Surrogate-model predictions

## bixbyite indium(III) oxide, As–Sr defect pair (As_O–Sr_In)
surrogate DFT-HSE06 results
remark: shallow levels aren't counted
trap level Et − Ev (0/+2): 2.14 eV

## wurtzite GaN (space group P63mc), Ga on N's site next to La on Ga's site
surrogate DFT-HSE06 results
remark: shallow levels aren't counted
trap level Et − Ev (−1/0): 2.6 eV

## ordered Hf₀.₅Zr₀.₅O₂ (space group Pc, monoclinic), Mn–Zr defect pair (Mnᵢ–Zrᵢ), compositionally ordered alloy
estimated DFT-HSE06 results
remark: shallow levels aren't counted
trap level Et − Ev (+6/+7): 1.77 eV

## 4H-silicon carbide, Br–P defect pair (Br_C–P_C)
surrogate DFT-HSE06 results
remark: shallow levels aren't counted
trap level Et − Ev (0/+1): 2.49 eV

## beta-Ga2O3 (space group C2/m), vacancy of Ga next to interstitial N
ML-estimated DFT-HSE06 results
remark: shallow levels aren't counted
trap level Et − Ev (0/+1): 1.58 eV

## tetragonal STO (space group I4/mcm, tetragonal), Cd–Mg defect pair (Cd_Sr–Mg_Ti)
surrogate DFT-HSE06 results
remark: shallow levels aren't counted
trap level Et − Ev (−2/0): 0.81 eV

## β-silicon nitride, B–vacancy defect pair (B_Si–V_Si)
ML-DFT-HSE06 results
remark: shallow levels aren't counted
trap level Et − Ev (−4/−3): 3.55 eV

## low quartz (silicon dioxide), Na–H defect pair (Na_Si–Hᵢ)
ML-DFT-HSE06 results
remark: shallow levels aren't counted
trap level Et − Ev (−2/−1): 3.63 eV

## silicon, Au–Sn defect pair (Au_Si–Sn_Si)
surrogate DFT-HSE06 results
remark: shallow levels aren't counted
trap level Et − Ev (0/+1): 0.26 eV

## m-hafnia, Ti–Cu defect pair (Ti_Hf–Cuᵢ)
surrogate DFT-HSE06 results
remark: shallow levels aren't counted
trap level Et − Ev (+2/+3): 0.71 eV

## ceria (cerium dioxide), P–N defect pair (P_Ce–Nᵢ)
estimated DFT-HSE06 results
remark: shallow levels aren't counted
trap level Et − Ev (−2/0): 3.1 eV

## gallium(III) phosphide, Be–F defect pair (Beᵢ–Fᵢ)
ML-estimated DFT-HSE06 results
remark: shallow levels aren't counted
trap level Et − Ev (−1/+1): 1.7 eV